ML-r²SCAN predicts that CaSc3In4 (R3m) has a plasma frequency of 3.02 eV.
ML-r²SCAN predicts that Ca2LaZn6 (P6/mmm) has a plasma frequency of 4.64 eV.
ML-r²SCAN gives ZnPd2AuS6 (Cmmm) a plasma frequency of 2.41 eV.
ML-r²SCAN gives Sc2PdRu (P4/mmm) a plasma frequency of 4.60 eV.
ML-r²SCAN gives Zr5Ir3 (Cmmm) a plasma frequency of 3.67 eV.
ML-r²SCAN predicts that LaY4Cu16Sn16Mo3 (P4mm) has a plasma frequency of 2.91 eV.
ML-r²SCAN predicts that MgIn5TePt5 (Pmn2_1) has a plasma frequency of 4.30 eV.
ML-r2SCAN, from the Fermi surface gives Ti4InS3 (P6_3/mmc) an average Drude plasma frequency of 2.67 eV.
ML-r²SCAN predicts that AuIn6Sn2 (P-62m) has a plasma frequency of 6.08 eV.
ML-r²SCAN predicts that CaIr2Zn3 (P6/mmm) has a plasma frequency of 3.97 eV.
ML-r²SCAN predicts that HfTi2TaN4 (P-3m1) has a ħω_p (r²SCAN) of 5.80 eV.
ML-r²SCAN predicts that Ti2Be17 (P6_3/mmc) has a plasma frequency of 3.80 eV.
ML-r²SCAN predicts that ScPd2In4 (P4/mmm) has a plasma frequency of 4.79 eV.
ML-r²SCAN gives TaTiMnNi4Ir3 (C2/m) a plasma frequency of 2.81 eV.
ML-r²SCAN gives Y4ZrSi2Rh (Amm2) a plasma frequency of 2.17 eV.
ML-r²SCAN predicts that Ca2LaNi16Ir7Ru7Rh7 (P4mm) has a plasma frequency of 3.55 eV.